Compound & Theory & Remark & Unrelaxed W$_{sep}$ [J/m²] \\
\hline
PdW/HfO$_{2}$ interface & ML-DFT (r2SCAN) & a learned potential made the glass & 1.56 \\
largely disordered Cu$_{3}$Zr/Al$_{2}$O$_{3}$ interface & ML-DFT (r2SCAN) & a learned potential made the glass & 2.90 \\
ScZr/HfO$_{2}$ interface & ML-DFT (r2SCAN) & a learned potential made the glass & 3.98 \\
largely disordered NiTl on amorphous ZrO2 with 2 O/nm² between them & ML-DFT (r2SCAN) & a learned potential made the glass & 1.21 \\
Co$_{3}$Pt/HfO$_{2}$ interface, interfacial oxygen 4.5 nm⁻² & ML-DFT (r2SCAN) & a learned potential made the glass & 2.55 \\
crystalline Y$_{3}$Ga/Al$_{2}$O$_{3}$ interface & ML-DFT (r2SCAN) & a learned potential made the glass & 4.05 \\
crystalline Tl$_{3}$Cu/Al$_{2}$O$_{3}$ interface & ML-DFT (r2SCAN) & a learned potential made the glass & 0.30 \\
MoSc/HfO$_{2}$ interface, interfacial oxygen 4.5 nm⁻² & ML-DFT (r2SCAN) & a learned potential made the glass & 3.80 \\
largely disordered PbTa/Al$_{2}$O$_{3}$ interface & ML-DFT (r2SCAN) & a learned potential made the glass & 0.59 \\
Cr$_{3}$Zr/ZrO$_{2}$ interface & ML-DFT (r2SCAN) & a learned potential made the glass & 3.63 \\
largely disordered LuTi/HfO$_{2}$ interface, interfacial oxygen 4.5 nm⁻² & ML-DFT (r2SCAN) & a learned potential made the glass & 4.25 \\
HfLu on amorphous SiO2 & ML-DFT (r2SCAN) & a learned potential made the glass & 3.28 \\